Task: estimate the ML-r2SCANh result for SiNH (space group P-1, triclinic).
Answer: ε_∞ 3.16

Q: What does ML-DFT-HSE06 give for Na_Ca in Ca2ZrO4 (space group Pbam, orthorhombic) (remark: further charges may be stable)?
A: The E(0/-) - E_VBM is 0.55 eV.

Q: What does ML-DFT-HSE06 give for MoAg5Al6Te12 (space group P-1, triclinic)?
A: The predicted energy gap is 1.16 eV.

Task: estimate the ML-r2SCAN+rVV10 with HSE06 band edges result for a Pm-3m LuMg(110)/I-42d CuAlS2(101) Schottky contact (remark: this method failed a lab check).
Answer: Φ_Bn 1.18 eV

Task: estimate the ML-DFT-r2SCAN result for neutral v_Ag in Pd3AgAu12 (space group P4/mmm, tetragonal) (under silver-rich conditions).
Answer: ΔE_f 0.77 eV

Task: estimate the ML-DFT-r2SCAN result for CoRu2Ga3 (space group P4/mmm, tetragonal).
Answer: bare plasma frequency ω_pl 4.98 eV

Task: estimate the ML-DFT-r2SCAN result for MoPb on top of a-ZrO2 (remark: a learned potential made the glass).
Answer: unrelaxed work of separation 0.34 J m-2

Task: estimate the ML model of a learned potential result for Si0.64La0.29Ti0.07O1.86 glass.
Answer: density 3.56 g/cc

Task: estimate the ML-DFT-r2SCAN result for a single bismuth impurity atom in bcc tantalum.
Answer: dissolution energy from the elemental solute 0.73 eV

Task: estimate the ML-r2SCANh result for Ta9O21(AsO4) (space group I-4).
Answer: formation energy from the elements -2.96 eV per atom

Q: What does ML-r2SCAN+rVV10 with HSE06 band edges give for P63/mmc MoTe2(0001) on Pnma BaCu2Se2(100)?
A: The E_v(film) - E_v(substrate) is -0.31 eV.

Q: What does ML-HSE06 + SOC give for the junction between Si0.0625Ge0.875Sn0.0625 and Si0.9375Ge0.0625, pseudomorphic on Si0.5Ge0.5(001) (remark: this method failed a lab check)?
A: The E_c(second layer) - E_c(first layer) is -0.57 eV.

Q: What does ML-DFT-r2SCAN give for Ca3Ta on top of a-HfO2 (remark: a learned potential made the glass)?
A: The unrelaxed work of separation is 2.95 J m-2.

Q: What does ML-DFT-HSE06 give for Pb2CaF6 (space group Immm, orthorhombic)?
A: The predicted energy gap is 5.85 eV.

Task: estimate the ML-r2SCAN, from the Fermi surface result for HfNi6Cu (space group P4/mmm, tetragonal).
Answer: directionally averaged Drude plasma energy 3.74 eV

Task: estimate the ML-r2SCAN with hybrid band edges result for the a-Ti0.6Ta0.4O1.6N0.4/GaN heterojunction (remark: a learned potential made the glass; this method failed a lab check).
Answer: E_c(insulator) - E_c(semiconductor) 0.44 eV